Formula & Space group & Theory & Remark & Result \\
\hline
AsSeTe(31$\bar{3}$) & Pm, monoclinic & ML-RPBE & - & DFT-RPBE adsorption energy E$_{ads}$ of N 1.78 eV \\
CaDy$_2$N$_6$Sc$_2$W(310) & Cmcm, orthorhombic & ML-r²SCAN & - & work function Φ 2.37 eV \\
ordered W$_{0.5}$Mo$_{0.5}$Au$_3$ & P$\bar{6}$m2, hexagonal & ML-r²SCAN & - & ΔE$_f$ 0.20 eV per atom \\
Cs2AuVS4 & Fddd & ML-HSE06 & - & estimated band-gap energy 2.14 eV \\
a-Ge$_{0.54}$Te$_{0.2}$Sb$_{0.16}$As$_{0.1}$ & - & ML-HSE06 & a learned potential made the glass & estimated E$_g$ excluding tail states 1.30 eV \\
Ni$_3$C(10$\bar{1}$4)/Si(110) & - & ML-r2SCAN+rVV10 & this method failed a lab check & work of separation 4.09 J m-2 \\
monolayer SnO on 1T-TaS2 & - & ML-r2SCAN+rVV10 & - & unrelaxed W$_{sep}$ 0.24 J m-2 \\
TiRe(100)/tetragonal BaTiO$_3$(210) & - & ML-r2SCAN+rVV10 & this method failed a lab check & work of separation 2.41 J m-2 \\